Learned estimates of DFT results for known or invented materials

Q: What does ML-r2SCAN+rVV10 give for CsYHgS3 (Cmcm) (at 300 K)?
A: The coherence contribution to lattice thermal conductivity in percent is 7.7.